Estimated by a model fitted to DFT

YGa2(10-11)/Sn2S3(001)
functional: ML-r2SCAN+rVV10
remark: this method failed a lab check: work of separation
work of separation: 1.18 J/m²

Pd(110)/LaScO3(100)
functional: ML-r2SCAN+rVV10
remark: this method failed a lab check: work of separation
work of separation: 1.6 J/m²

LaZn5(0001)/Dy(10-10)
functional: ML-r2SCAN+rVV10
work of separation: 2.67 J/m²

Pd5B2(201)/V2GaC(0001)
functional: ML-r2SCAN+rVV10
work of separation: 4.61 J/m²

P4/mcc TaTe4(100) on Pm-3m CoAl(111)
functional: ML-r2SCAN+rVV10
work of separation: 2.27 J/m²

hexagonal Co(0001)/Mo3Ge(100)
functional: ML-r2SCAN+rVV10
work of separation: 4.11 J/m²

Co2B(211)/HfS2(0001)
functional: ML-r2SCAN+rVV10
remark: this method failed a lab check: work of separation
work of separation: 0.86 J/m²

SrHCl(001)/Cu2ZnGeSe4(001)
functional: ML-r2SCAN+rVV10
work of separation: 0.39 J/m²

Fm-3m Co(111) on Fm-3m Pd(111)
functional: ML-r2SCAN+rVV10
work of separation: 3.93 J/m²

P63/mmc Ti2AlN(10-10) on I4/mmm RbAgO(110)
functional: ML-r2SCAN+rVV10
remark: this method failed a lab check: work of separation
work of separation: 1.14 J/m²

Mg3NF3(100)/Cu2CdSiTe4(001)
functional: ML-r2SCAN+rVV10
work of separation: 0.79 J/m²

Sr2GeSe4(100)/PbS(110)
functional: ML-r2SCAN+rVV10
work of separation: 0.63 J/m²

ZnP2(001)/LuNbO4(010)
functional: ML-r2SCAN+rVV10
work of separation: 0.78 J/m²

In(101)/FePt(100)
functional: ML-r2SCAN+rVV10
work of separation: 2.95 J/m²

Sr(0001)/V2AlC(0001)
functional: ML-r2SCAN+rVV10
work of separation: 1.99 J/m²

CrN(100)/BaS(100)
functional: ML-r2SCAN+rVV10
work of separation: 0.79 J/m²